Rough figures, taken from calculations and perturbed at random

| compound | space group | case | functional | remark | result |
|---|---|---|---|---|---|
| HfO2 | P21/c | P_int carrying total charge -1, monoclinic | approximate r2SCAN | - | migration barrier (within the (1 0 0) plane) 1.69 eV |
| 4H-SiC | - | diffusing Sb interstitials with charge +3 | approximate r2SCAN | - | long-range migration barrier (within the (0 0 1) plane) 4.29 eV |
| silicon | - | Sb occupying one Si site paired with interstitial Cl at nearest-neighbour distance | approximate HSE06 | - | binding energy evaluated at the conduction band's bottom 0.39 eV |
| crystalline InGaZnO4, with Ga and Zn ordered in rows | - | 1NN complex of a vacant In site with substitutional W on the In site | approximate HSE06 | W_In(+3) may not be converged | binding energy associated with W_In(+3) + v_In(-3) → W_In–v_In(0) 3.83 eV |
| monoclinic ZrO2 | P21/c | Mg replacing a Zr atom paired with substitutional Sr on the Zr sublattice | approximate HSE06 | the host may rearrange around Mg_Zr–Sr_Zr(-2) | thermodynamic -2/-4 level above the valence band 1.72 eV |
| w-AlN | - | first-neighbour pair formed by Hf at a site normally held by Al and Hf occupying one Al site | approximate HSE06 | - | complex binding energy for total charge +1 0.86 eV |
| α-quartz SiO2 | P3221 | F_O-S_O complex | approximate HSE06 | the host may rearrange around F_O–S_O(+2) | association energy for F_O(+1) + S_O(+1) → F_O–S_O(+2) -0.3 eV |
| α-Al2O3 | - | Y_Al substitutional defect next to the N_O substitutional defect | approximate HSE06 | - | transition level below conduction band (0/-1) 4.82 eV |